# A fitted model's guesses (not first-principles results)

ML-r²SCAN+rVV10 run on gallium-silicon-tellurium-sulfur glass (34 at.% Ga, 18 at.% Si, 33 at.% Te and 15 at.% S) (remark: a learned potential made the glass) finished: Young's modulus = 40.0 GPa
ML-r²SCAN+rVV10 run on Fm-3m Na2S(111)/Pca21 CoAsS(010) interface (remark: this method failed a lab check) finished: work of separation = 0.40 J/m²
ML-HSE06+SOC run on InGaAs (31.25% In)/In0.6875Ga0.3125As0.3125P0.6875 interface, pseudomorphic on InAs(001) (remark: this method failed a lab check) finished: electron barrier from the first layer into the second = 0.26 eV
ML-r²SCAN+rVV10 run on MgPtO3(0001) (#148) finished: ionization energy = 5.89 eV